These calculated values have been blurred a little, so none is exact

crystal, space group, case, theory, remark, result
4H-silicon carbide, "P63mc, No. 186", vanadium incorporated on the Si sublattice neighboring Ga incorporated on the Si sublattice, approximate HSE, -, transition level below conduction band (-1/-2) 0.55 eV
InGaZnO4, P2/m, "Li atom occupying a Zn site next to Sn replacing a Ga atom, an ordered alloy", approximate HSE06, -, (+1/0) level measured from the valence band maximum 0.1 eV
quartz-type GeO2, -, F_O substitution next to hafnium substituting for germanium, approximate HSE06, F_O–Hf_Ge(-1) has rearranged away from the named sites, position of the +1/-1 level above the VBM 4.37 eV
β-Si3N4, -, vacant Si site, approximate HSE06, v_Si can rearrange into a lower defect, ε(-2/-3) − E_V 2.83 eV
BAs, F-43m, "Mo migration by the interstitial mechanism, zinc-blende, charge +1, unpaired electrons: 1", approximate r2SCAN, "If the spin changes on the way, to 3 unpaired electrons, the barrier in r2SCAN could be as low as 3.10 eV; If the spin changes on the way, to 3 unpaired electrons, the barrier in HSE06 could be as low as 3.05 eV", migration barrier (in all three dimensions) 3.71 eV
cubic diamond (C), -, oxygen replacing a carbon atom paired with a phosphorus atom occupying a carbon site, approximate HSE06, -, binding energy at E_F = the valence band's top -0.4 eV
tetragonal SrTiO3, -, "V_Sr vacancy paired with an extra, interstitial H atom", approximate HSE06, "sensitive to the host's soft mode; the perfect host can distort, which the reference lacks; the host may rearrange around v_Sr–H_i(+1); the host may rearrange around v_Sr(0)", "energy lowering upon pairing, v_Sr(0) + H_i(+1) → v_Sr–H_i(+1) 0.33 eV"
baddeleyite-type HfO2, -, single N interstitial directly beside interstitial N, approximate HSE06, the host may rearrange around N_i–N_i(-4); N_i–N_i(-4) may not be converged; N_i–N_i(-6) can rearrange into a lower defect; N_i–N_i(-6) is lower with its parts further apart; the host may rearrange around N_i–N_i(-6); N_i–N_i(-6) may not be converged, -4/-6 ionization level above the VBM 4.88 eV
La2O3, P-3m1, "In migration by the interstitial mechanism, hexagonal, charge +3", approximate r2SCAN, "The lowest form's or the saddle's largest moves, in the smaller cell and then in HSE06, add up to over 0.8 Å, so HSE06's value is less sure", diffusion barrier (within the (0 0 1) plane) 1.43 eV
rhombohedral LaAlO3, -, N substituting for O next to N in place of one O atom, approximate HSE06, the host may rearrange around N_O(+2), binding energy associated with N_O(0) + N_O(+2) → N_O–N_O(+2) 3.17 eV
wurtzite GaN, P63mc, nearest-neighbor pair of P in place of one N atom and a Mn atom occupying a Ga site, approximate HSE06, -, binding energy (positive if they attract) (Mn_Ga(-1) + P_N(0) → Mn_Ga–P_N(-1)) -0.28 eV
anatase TiO2, I41/amd, fluorine replacing an oxygen atom next to a V_Ti vacancy, approximate HSE06, the host may rearrange around F_O–v_Ti(+1), E_C − ε(+1/-3) 1.79 eV
β-Ga2O3, -, Zn_Ga-Zr_Ga complex, approximate HSE06, -, pair binding energy (Zn_Ga(-1) + Zr_Ga(+1) → Zn_Ga–Zr_Ga(0)) 0.4 eV
low quartz (SiO2), -, Al_Si-Sn_Si complex, approximate HSE06, some electrons of Al_Si–Sn_Si(-2) may be the host's own, binding energy (positive if they attract) (Al_Si(-1) + Sn_Si(-1) → Al_Si–Sn_Si(-2)) -1.38 eV
HfSiO4, -, "Ga interstitial in charge state +3, zircon-type", approximate r2SCAN, -, migration barrier (along [0 0 1]) 0.48 eV
h-BN, P63/mmc, Al on B's site next to Mg on B's site, approximate HSE06, Al_B–Mg_B(+1) has rearranged away from the named sites, binding energy when E_F lies at the valence band's top 0.73 eV
diamond cubic Si, -, complex of a S_Si substitution and an O atom at an interstitial site, approximate HSE06, -, binding energy for S_Si(+1) + O_i(0) → S_Si–O_i(+1) 0.48 eV
litharge-type SnO, -, "Si atom at an interstitial site, q = +2", approximate HSE06, "r2SCAN's barrier changed by +0.76 eV from the smaller supercell to the larger, so it may not be converged in the cell's size; The r2SCAN search in 216 sites also met a path whose top is at only about 1.3 eV", migration barrier (within the (0 0 1) plane) 1.57 eV
wurtzite ZnO, P63mc, Ag occupying one Zn site and substitutional S on the O site on neighbouring sites, approximate HSE06, Ag_Zn–S_O(+5) can rearrange into a lower defect; Ag_Zn–S_O(+5) has rearranged away from the named sites; the host may rearrange around Ag_Zn–S_O(+5); Ag_Zn–S_O(+5) may not be converged, ε(+5/+3) − E_V 0.9 eV
bixbyite In2O3, -, 1NN complex of the C_O substitutional defect with one W atom in place of a host In atom, approximate HSE06, C_O–W_In(+6) has rearranged away from the named sites; the host may rearrange around C_O–W_In(+6); C_O–W_In(+6) may not be converged; the host may rearrange around C_O(+4); a level of C_O–W_In may be missing, binding energy (attraction positive) for C_O(+4) + W_In(+3) + e⁻ → C_O–W_In(+6) -2.04 eV
wurtzite AlN, P63mc, Mg in place of one Al atom paired with a missing N atom, approximate HSE06, -, thermodynamic charge transition level (+1/0) from the valence band 1.41 eV
α-Al2O3, -, carbon replacing an oxygen atom next to a hydrogen interstitial, approximate HSE06, -, position of the +3/+1 level above the VBM 2.61 eV
BeO, -, "mobile interstitial Pt [0], wurtzite", approximate r2SCAN, -, energy barrier for diffusion (excluding formation) (within the (0 0 1) plane) 0.87 eV
"In0.5Ga0.5As, with In and Ga in alternate (001) planes (the real alloy is mostly random)", -, C on As's site next to Zn on Ga's site, approximate HSE06, -, binding energy for all-neutral constituents -0.34 eV
monoclinic ZrO2, P21/c, Cl occupying one O site paired with the Mg_Zr substitutional defect at nearest-neighbour distance, approximate HSE06, the host may rearrange around Cl_O–Mg_Zr(+1), position of the +3/+1 level above the VBM 0.78 eV
zinc-blende GaAs, -, Ni on interstitial sites [0], approximate r2SCAN, -, migration barrier (in all three dimensions) 0.66 eV
sinoite (Si2N2O), -, C on N's site next to C on N's site, approximate HSE06, -, 0/-1 level below the conduction band minimum 4.1 eV
zinc-blende InP, -, complex of Cd at a site normally held by In and an extra H atom between lattice sites at nearest-neighbour separation, approximate HSE06, -, binding energy (positive if they attract) (between neutral defects) 2.24 eV
tungstenite (WS2), P63/mmc, N-on-S substitution as a nearest neighbour of C at a site normally held by S, approximate HSE06, C_S–N_S(-2) has its parts in two layers, binding energy (positive if they attract) (C_S(-1) + N_S(-1) → C_S–N_S(-2)) -0.39 eV
HfZrO4, Pc, "C replacing an O atom next to Ti replacing a Hf atom, an ordered alloy", approximate HSE06, the host may rearrange around C_O–Ti_Hf(+6); C_O–Ti_Hf(+6) may not be converged; the host may rearrange around C_O–Ti_Hf(+4), energy of the +6/+4 transition below the conduction band bottom 3.37 eV